This document contains no calculations or measurements, only machine-learned estimates of what each named method would give. Some random noise has been added.

What does estimated DFT-HSE06 give for the binding energy (positive if they attract) (between neutral defects) of H_i–Bi_Si in diamond cubic silicon? 0.6 eV.
With estimated DFT-HSE06, the sequential binding energy (energy with which the preformed neutral cluster holds one further neutral interstitial) for a single B4V defect in Ge (germanium) with the Mn interstitial attached is about 3.4 eV.
Result for a complex of a Ru interstitial and a Mg-for-Si substitution in zinc-blende SiGe (ordered alloy phase), estimated DFT-HSE06 level, complex binding energy (isolated defects minus complex) for neutral defects: about 2.0 eV.
At the estimated DFT-HSE06 level, the pairing energy (positive if bound) for neutral defects for a substitutional B impurity at the Si site neighboring an interstitial Hf atom in zinc-blende GeSi (alloy with ordered site occupancy) is about 1.73 eV.
For a pair made of Zn replacing Ge and Zn replacing Ge in zinc-blende Si0.5Ge0.5 (an ordered alloy), the estimated DFT-HSE06 binding energy Eb (energy cost of separating the pair) for neutral pair from neutral constituents is 1.09 eV.
Estimated DFT-HSE06 predicts the binding energy of the complex (isolated defects minus complex) for neutral defects for the Y<sub>Ge</sub>–Cl<sub>i</sub> complex in Ge to be 2.5 eV.
Evaluating the binding energy (positive if they attract) (between neutral defects) for the niobium–boron complex (Nb_Ge–B_Ge) in diamond-cubic Ge (Fd3̄m) with estimated DFT-HSE06 gives 0.8 eV.
The binding energy for neutral defects (positive if bound) for the nitrogen–ruthenium complex (N$_\text{Si}$–Ru$_\text{i}$) in diamond cubic Si, according to estimated DFT-HSE06, is about 1.7 eV.
[estimated DFT-HSE06] The binding energy (positive if they attract) (between neutral defects) for the O_{i}–F_{Ge} complex in α-Ge is 1.6 eV.
Estimated DFT-HSE06 | a single Au interstitial trapped by a vacancy with one Si on neighbouring lattice sites in diamond-cubic germanium (remark: all defects neutral) | interstitial trapping energy | 5.2 eV
